Estimates, from a fitted model

Table. ML-estimated electron effective mass m_e* [m₀].
Cd$_{1.15}$Fe$_{1.4}$Cr$_{0.3}$Sn$_{0.15}$O$_4$: 7.2
FeI$_3$: 5.9
Ca$_2$H$_3$I: 0.72
MgZnB$_2$O$_5$: 0.55
Pb$_{0.76}$Sn$_{0.24}$S: 0.176
Rb3AlAs2: 0.235
CaLu$_2$Se$_4$: 0.51
Zn$_{0.58}$Cd$_{0.87}$In$_{1.1}$Sn$_{0.45}$O$_4$: 0.204
SmTiBrO$_3$: 4.70
Al6In2Hg3CdSe16: 0.181
Ga$_{0.7416}$In$_{0.1854}$Te: 0.364
Zn$_{0.6}$Cd$_{0.4}$Se: 0.127
Ga1.94B0.06O3 (space group C2/m): 0.287
CuF: 0.68
RbSe (space group I4/mcm): 0.60
K$_2$W$_3$SeO$_{12}$: 1.80
Yb$_2$Se$_{2.25}$S$_{0.75}$: 0.63
Pb$_{0.98}$Eu$_{0.02}$Te: 0.057
Mg$_{1.95}$Zn$_{0.05}$Si: 0.390
RuS1.862Se0.098: 0.425
HgRb$_2$Se$_4$: 0.400
Cd1.45In1.1Sn0.4275Ge0.0225O4: 0.196
AlGa3Se5S: 0.206
Tl2Cu(TeO4)2: 7.7